ML-r2SCAN shifted to the HSE06 gap gives LuRuTeO6 (P312) a photon energy hν at the 1 per micron onset of direct absorption of 2.26 eV.
ML-r2SCAN+U shifted to the HSE06 gap gives MgCoSn2V3(PO4)6 (P1) a photon energy hν at the 1 per micron onset of direct absorption of 1.85 eV.
ML-r2SCAN shifted to the HSE06 gap + SOC gives KSmZnS3 (P2_1/m) a photon energy hν at the 1 per micron onset of direct absorption of 3.31 eV.
ML-r2SCAN shifted to the HSE06 gap + SOC gives K3Gd(PO4)2 (P2_1/m) a photon energy hν at the 1 per micron onset of direct absorption of 6.43 eV.
ML-r2SCAN+rVV10 shifted to the HSE06 gap predicts that Sr3TiTl2Cl7F5 (I4mm) has a photon energy hν at the 1 per micron onset of direct absorption of 3.51 eV.
ML-r2SCAN shifted to the HSE06 gap predicts that Rb3V2GaBi4O14 (Cc) has a photon energy hν at the 1 per micron onset of direct absorption of 4.34 eV.
ML-r2SCAN shifted to the HSE06 gap gives Rb2Ag2SiS4 (Fddd) a photon energy hν at the 1 per micron onset of direct absorption of 3.78 eV.
ML-r2SCAN+U shifted to the HSE06 gap predicts that Li4MnO3 (P6_3/mmc) has a photon energy hν at the 1 per micron onset of direct absorption of 3.94 eV.
ML-r2SCAN+rVV10 shifted to the HSE06 gap gives As2H16N4O18V2U2 (P-1) a photon energy hν at the 1 per micron onset of direct absorption of 4.46 eV.
ML-r2SCAN shifted to the HSE06 gap predicts that BaAc2Gd2Te3O15 (P1) has a photon energy hν at the 1 per micron onset of direct absorption of 3.40 eV.
ML-r2SCAN+rVV10 shifted to the HSE06 gap predicts that C13H12GaF2I3 (P-1) has a photon energy hν at the 1 per micron onset of direct absorption of 3.78 eV.
ML-r2SCAN shifted to the HSE06 gap predicts that NaBa2AtO6 (R3) has a photon energy hν at the 1 per micron onset of direct absorption of 3.20 eV.